Estimates for ideal, clean interfaces

{"compound": "Fm-3m VH2(110) on Pm-3m Mg3NF3(100)", "method": "surrogate r²SCAN+rVV10", "remark": "this method failed a lab check: work of separation", "work of separation [J/m²]": 1.7}